{"compound": "tantalum aluminum cobalt oxide (Ta6Al3CoO21)", "space_group": "R-3, No. 148", "method": "ML-DFT-r2SCAN", "bulk modulus [GPa]": 244}
{"compound": "ZrPtI4Br4", "space_group": "P1", "method": "ML-r2SCAN+rVV10", "shear elastic modulus [GPa]": 6}
{"compound": "Sr(111) on top of SnO2(101) (rutile structure)", "method": "ML-r2SCAN+rVV10 with HSE06 band edges", "n-type Schottky barrier height [eV]": -0.5}
{"compound": "Sc12Ru3Ge2", "space_group": "I4/mmm", "method": "ML-DFT-r2SCAN", "predicted energy gap [eV]": 0.0}
{"compound": "zinc cadmium cobalt fluoride (ZnCdCo6F16)", "space_group": "P-1, No. 2", "method": "ML-r2SCAN+U", "predicted energy gap [eV]": 3.4}
{"compound": "gadolinium copper chromium sulfide (GdCuCr4S8)", "space_group": "F-43m, No. 216", "method": "ML-DFT-HSE06", "predicted energy gap [eV]": 1.8}
{"compound": "a-Ge29Sb6S65", "method": "ML-r2SCAN+D3", "remark": "a learned potential made the glass", "predicted Eg excluding tail states [eV]": 2.3}
{"compound": "Sb2Pt3InGe4", "space_group": "P-4m2, No. 115", "method": "ML-DFT-r2SCAN", "bulk modulus [GPa]": 109}
{"compound": "NaTaO3/CaSnO3 on Ba0.5Pb0.5TiO3(001)", "method": "an ML model of a dielectric-dependent hybrid+SOC", "remark": "this method failed a lab check", "barrier height for holes going from NaTaO3 to CaSnO3 [eV]": 0.6}
{"compound": "LiSb2Fe", "space_group": "C2/m, No. 12", "method": "ML-r2SCAN+rVV10", "bulk modulus [GPa]": 44}
{"compound": "scandium chromium indium nitride (ScCr6In2N9)", "space_group": "P2, No. 3", "system": "neutral V_N, nitrogen-rich environment", "method": "ML-DFT-r2SCAN", "E_f [eV]": 1.2}
{"compound": "barium erbium manganese oxide (Ba3ErMn2O9)", "space_group": "P6_3/mmc, No. 194", "method": "ML-r2SCAN+U", "remark": "4f levels left out", "predicted energy gap [eV]": 0.0}
{"compound": "amorphous C91Si9 at 2.289 g/cm³", "method": "ML-r2SCAN+rVV10", "remark": "a learned potential made the glass", "ΔEf [eV atom⁻¹]": 0.6}
{"compound": "α-CdP2(100) with a body-centered tetragonal In(101) overlayer", "method": "ML-r2SCAN+rVV10 with HSE06 band edges", "remark": "this method failed a lab check", "n-type Schottky barrier height [eV]": 1.1}
{"compound": "YS on Si(111)", "method": "ML-DFT-r2SCAN", "interface energy E_int [J m⁻²]": 0.5}
{"compound": "barium tungsten oxide (BaWO4)", "space_group": "I4_1/a, No. 88", "system": "F_O", "method": "ML-DFT-HSE06", "remark": "further charges may be stable", "charge-state transition level (+/0) referenced to the VBM [eV]": 4.3}
{"compound": "nickel tantalum silicide (Ni2TaSi)", "space_group": "Cmcm, No. 63", "method": "ML-DFT-r2SCAN", "bulk modulus [GPa]": 242}
{"compound": "GeV2S7", "space_group": "P1, No. 1", "method": "ML-r2SCAN+rVV10", "bulk modulus [GPa]": 29}
{"compound": "P63/mmc La(0001) on F-43m ZnTe(110)", "method": "ML-r2SCAN+rVV10 with HSE06 band edges", "remark": "this method failed a lab check", "n-type Schottky barrier height [eV]": 0.8}
{"compound": "intermetallic LiLuPt3Be13", "space_group": "P3m1, No. 156", "method": "ML-DFT-r2SCAN", "formation enthalpy [eV atom⁻¹]": -0.5}
{"compound": "cubic NaBr(110) grown on hexagonal Si3N4(10-10)", "method": "ML-r2SCAN+rVV10 with HSE06 band edges", "barrier height for holes going from NaBr to Si3N4 [eV]": -0.7}
{"compound": "Mg2Ge2Al", "space_group": "C2/c", "method": "ML-DFT-r2SCAN", "plasma energy ħω_p [eV]": 4.4}
{"compound": "FeNbO2F4", "space_group": "C2/c, No. 15", "system": "(10-1) face, from the bulk band edges", "method": "ML-DFT-HSE06", "valence band maximum below the vacuum level [eV]": 10.4}
{"compound": "YSc2N3", "space_group": "P-3m1", "system": "Ba on Sc's site, in the growth that favours it most", "method": "ML-r2SCAN with HSE06 band edges", "remark": "further charges may be stable", "formation energy (EF = Eg/2) [eV]": 4.5}